Estimates, from a fitted model

# ML-estimated energy gap [electron volts]; ML-estimated average atomic volume [Å³]; ML-estimated formation energy [eV per atom]
GeS0.1Te0.9 = 0.68, 27, -0.22
Sr$_3$Zr$_3$GeO$_{11}$ = 5.12, 13.3, -3.4
SrErCu0.98Ag0.02S3 = 2.52, 21, -1.9
MgSe$_{0.75}$S$_{0.25}$ = 4.50, 20, -1.6
NaGdAg$_2$Te$_3$ = 1.15, 28, -0.9
Sn$_{0.95}$As$_{0.03}$Sb$_{0.01}$Ga$_{0.04}$Te = 0.32, 32, -0.28
Mg2.2Zn0.8AsN = 1.37, 15.1, -0.71
Cu$_2$HgGa$_2$S$_5$ = 1.61, 19.8, -0.61